Neural-network predictions for known or invented materials (not first-principles results).

* Ni (Im-3m), dilute Au solute: ML-r²SCAN ΔH_sol (elemental solute reference) 0.9 eV
* TaS2/monolayer GaSe contact: ML-r²SCAN+rVV10 with HSE06 band edges (remark: this method failed a lab check) n-type barrier height 2.5 eV
* Bi11 C1 Ga1 O30 S5(100) surface (P1): ML-r²SCAN E_surf 0.5 J m⁻²
* Ag4 Sr5 (P4/mbm): ML-r²SCAN plasma energy ħω_p 2.9 eV
* Se1 Si1 Te6 Zn5(11-1) surface (Pc): ML-r²SCAN E_surf 0.3 J m⁻²
* La1 Mo2(100) surface (I4/mmm): ML-r²SCAN+rVV10 E_surf 1.7 J m⁻²
* amorphous 41GeO2–39SrO–20TiO2 (mol%): ML-r²SCAN (remark: a learned potential made the glass) predicted energy gap including band tails 3.6 eV
* ordered Rb0.5Na0.5Al3S2N2 (C222): ML-r²SCAN+rVV10 elastic shear modulus 47 GPa